Machine-learning estimates, not calculations

## α-BeO, Se occupying one O site directly beside an extra H atom between lattice sites
ML-HSE06 results
remark: shallow levels aren't counted
CBM-referenced depth of ε(+3/+2): 9.19 eV

## InP, vanadium interstitial paired with a Cu interstitial
ML-hybrid DFT (HSE06) results
remark: shallow levels aren't counted
donor ionization energy (+1/0): 0.07 eV

## β-Ga2O3, N interstitial and F substituting for O on neighbouring sites
ML-predicted HSE06 results
remark: shallow levels aren't counted
transition level below conduction band (+3/+2): 3.29 eV

## zinc-blende ZnTe, C replacing a Te atom next to P in place of one Zn atom
ML-HSE06 results
remark: shallow levels aren't counted
-1/-3 thermodynamic level below the CBM: 0.28 eV

## HfZrO4 (Pc), Se atom occupying an O site paired with a W_Hf substitution, an ordered alloy
ML-estimated HSE06 results
remark: shallow levels aren't counted
CBM-referenced depth of ε(0/-1): 1.04 eV

## β-Si3N4, Ti replacing a Si atom beside an In_Si substitution
surrogate HSE06 results
remark: shallow levels aren't counted
distance of the -1/-2 level below the conduction band: 1.54 eV

## zinc-blende SiGe (F-43m), Si vacancy directly beside an interstitial C atom, an ordered alloy
ML-predicted HSE06 results
remark: shallow levels aren't counted
+1/0 level below the conduction band minimum: 0.98 eV

## silicon, first-neighbour pair formed by an interstitial Fe atom and a single As atom replacing Si
estimated HSE06 results
remark: shallow levels aren't counted
+2/+1 thermodynamic level below the CBM: 0.85 eV

## monoclinic ZrO2 (P21/c), La on the Zr site paired with a C atom at an interstitial site
estimated HSE06 results
remark: shallow levels aren't counted
transition level below conduction band (-1/-2): 1.4 eV

## zinc-blende GaAs, Ti in place of one Ga atom beside a Cl atom occupying an As site
ML-predicted HSE06 results
remark: shallow levels aren't counted
energy of the +2/+1 transition below the conduction band bottom: 0.62 eV

## diamond-cubic Ge (Fd-3m), first-neighbour pair formed by substitutional As on the Ge site and a single Cl interstitial
surrogate HSE06 results
remark: shallow levels aren't counted
ε(+1/0) measured down from the conduction band edge: 0.42 eV

## wurtzite GaN, complex of Mg on the Ga site and a Ni atom at an interstitial site
ML-HSE06 results
remark: shallow levels aren't counted
transition level below conduction band (0/-1): 0.74 eV

## monoclinic HfO2 (P21/c), interstitial H atom adjacent to a single Li interstitial
ML-estimated HSE06 results
remark: shallow levels aren't counted
E_C − ε(0/-2): 0 eV

## wurtzite AlN, interstitial Li paired with interstitial Mn at nearest-neighbour distance
ML-predicted HSE06 results
remark: shallow levels aren't counted
CBM-referenced depth of ε(+3/+2): 4.15 eV

## MgO (Fm-3m), S_O-Na_i complex
estimated HSE06 results
remark: shallow levels aren't counted
+3/+1 thermodynamic level below the CBM: 6.29 eV

## sapphire (Al2O3), Ga on Al's site next to interstitial Cr
surrogate HSE06 results
remark: shallow levels aren't counted
ε(-1/-2) measured down from the conduction band edge: 0.66 eV

## α-quartz SiO2, complex of a vacant Si site and interstitial F
ML-HSE06 results
remark: shallow levels aren't counted
transition level below conduction band (+1/0): 6.24 eV

## quartz-type GeO2, Te_O substitutional defect and C on the O sublattice on neighbouring sites
estimated HSE06 results
remark: shallow levels aren't counted
transition level below conduction band (+1/0): 2.6 eV